Machine-learning estimates, not calculations

Calculations on substitutional Be on the Hf site paired with an interstitial Na atom at nearest-neighbour distance in ferroelectric orthorhombic HfO2 with ML-HSE06 (remark: shallow levels aren't counted) yield a transition level above valence band (+1/-1) of 1.18 eV.
Calculations on Al substituting for Ga as a nearest neighbour of the Ga monovacancy in zinc-blende GaAs (space group F-43m) with ML-estimated HSE06 (remark: shallow levels aren't counted) yield a -1/-2 charge-state transition energy above the VBM of 0.45 eV.